crystal  symmetry  case  method  remark  result
tetragonal ordered Cd0.5Mg0.5 (102) surface  P4/nmm, #129  -  ML-r2SCAN+rVV10  -  surface energy γ 0.76 J m-2
rhombohedral Al2O3 (01-12) covered by YB4 (001), coincidence cell 2  -  -  ML-r2SCAN+rVV10  this method failed a lab check  ideal work of separation (W_sep) 1.88 J m-2
rhombohedral ordered WTe0.5Se1.5  R3m, #160  -  ML-r2SCAN+rVV10  -  predicted band gap 0.94 eV
hexagonal Ca4Fe5As4IrO22  P63mc, #186  -  ML-r2SCAN+U  -  effective mass of a hole (m*_h) 13.6 m_0
triclinic BaCeMnNbO6  P1, #1  -  ML-HSE  -  predicted band gap 2.73 eV
Nb (niobium)  -  dilute-limit Zn incorporation  ML-r²SCAN  -  heat of solution with respect to the pure elemental solute -0.06 eV
Fm-3m Ir(100) on Fm-3m ScSb(100)  -  -  ML-r2SCAN+rVV10  this method failed a lab check  ideal work of separation (W_sep) 3.68 J m-2
Ru2P on CdZnTe2(001)  -  -  ML-r²SCAN  -  interface energy 1.01 J m-2